A fitted model's guesses for known or invented materials (not calculations)

Calculations on the La$_2$Al$_2$Sn(010) surface (Cmcm) with ML-RPBE yield a RPBE adsorption energy of CO of -0.78 eV.

Calculations on bilayer GaZrSe3 with ML-r2SCAN+rVV10 (remark: this method failed a lab check) yield an interlayer separation energy of 0.273 J m-2.

With ML-r2SCAN+U, we obtain for a neutral vacant O site in C$_6$H$_6$Li$_2$O$_6$ (C2/m) (O-rich limit) an E$_f$ of 2.83 eV.

With ML-r2SCAN+rVV10, we obtain for the Ga(010)–CaO(110) interface (remark: this method failed a lab check) a work of separation (WoS) of 1.49 J m-2.

With ML-HSE, we obtain for Ca3C3Se (Cmmm) a predicted band gap of 1.40 eV.

Calculations on amorphous lutetium phosphorus oxide (P/(Lu+P) = 0.14) with ML-r²SCAN (remark: a learned potential made the glass) yield a static dielectric constant ε$_0$ of 13.6.

With an ML model of a dielectric-dependent hybrid with spin–orbit coupling, we obtain for KSb$_{0.5}$Ta$_{0.5}$O$_3$/Ba$_{0.5}$Ca$_{0.5}$Sn$_{0.75}$Ti$_{0.25}$O$_3$ on BaSn$_{0.5}$Ti$_{0.5}$O$_3$(001) (remark: this method failed a lab check) a valence-band offset (KTa$_{0.5}$Sb$_{0.5}$O$_3$ minus Ba$_{0.5}$Ca$_{0.5}$Sn$_{0.75}$Ti$_{0.25}$O$_3$) of 0.01 eV.

With ML-r²SCAN, we obtain for Hg and Sr on each other's sites in SrHg5 (P6/mmm) (charge: 0) a site-exchange energy for two neighboring atoms of 1.55 eV.

With ML-r2SCAN+rVV10, we obtain for amorphous NbZrON (30.2 at.% Nb, 3.4 at.% Zr, 35.2 at.% O and 31.2 at.% N) (remark: a learned potential made the glass) a formation energy per atom of -2.09 eV/atom.

Calculations on LaNdAl$_2$O$_6$ (P2$_1$/m) with ML-r²SCAN yield an ε$_∞$ of 4.27.

With ML-r²SCAN, we obtain for Fe$_5$Cu$_7$ (P4/mmm) a bulk modulus of 164 GPa.

With ML-r2SCAN+rVV10, we obtain for Fd-3m Si(110) on P-3m1 Sm2O2Se(01-11) (remark: this method failed a lab check) a work of interfacial separation of 1.19 J m-2.

Calculations on Al$_{0.625}$Ga$_{0.375}$As$_{0.125}$P$_{0.875}$/Al$_{0.875}$In$_{0.125}$P on In$_{0.125}$Al$_{0.875}$As(001) with ML-HSE06 with spin–orbit coupling (remark: this method failed a lab check) yield a valence-band offset (Al$_{0.625}$Ga$_{0.375}$As$_{0.125}$P$_{0.875}$ minus In$_{0.125}$Al$_{0.875}$P) of 0.23 eV.

Calculations on KNa$_3$Br$_4$ (P6$_3$mc) with ML-r2SCAN+rVV10 yield a shear modulus G of 7.9 GPa.

Calculations on Ca$_4$TiSn$_3$O$_{12}$ (P-1) with ML-r²SCAN (remark: without LO-TO splitting) yield a highest optical phonon frequency at Γ of 759 cm^-1.

Calculations on Tl$_4$ScIn$_3$S$_8$ (Cc) with ML-r²SCAN (remark: without LO-TO splitting) yield a highest optical phonon frequency at Γ of 365 cm^-1.

With an ML model of the study of adsorption in HSE06 (starting from r2SCAN's structures), we obtain for the (101) surface of ScAsS (Pnma) a HSE06 ΔE$_{ads}$(O) of 0.39 eV.

With ML-r2SCAN with HSE06's shift, we obtain for amorphous Ge–As–Se (29 at.% Ge, 35 at.% As and 36 at.% Se) (remark: a learned potential made the glass; this method failed a lab check) a predicted Tauc-plot optical bandgap of 1.01 eV.

Calculations on K$_7$RbGe$_8$As$_8$ (Ccc2) with ML-r²SCAN (remark: without LO-TO splitting) yield a highest optical phonon frequency at Γ of 284 cm^-1.

With ML-r2SCAN+rVV10, we obtain for the Al$_3$Sc(111)–TiSi(110) interface (remark: this method failed a lab check) a work of separation (WoS) of 2.30 J m-2.

Calculations on the ScVWO$_7$(11-1) surface (P1) with ML-r2SCAN+rVV10 yield a VBM depth below vacuum of 7.98 eV.

With ML-r²SCAN, we obtain for Fe$_2$B$_2$Ru$_{21}$Rh$_8$ (P-6m2) a bulk modulus of 305 GPa.

Calculations on a Ti$_3$Cu gate on HfO$_2$, with 4.5 interfacial O atoms per nm² with ML-r²SCAN (remark: a learned potential made the glass; this method failed a lab check) yield an effective workfunction Φ$_{eff}$ of 3.67 eV.

With ML-r2SCAN+rVV10, we obtain for the (112) surface of Sr3CaSe4 (P4/mmm) (from the bulk band edges) a VBM depth below vacuum of 4.80 eV.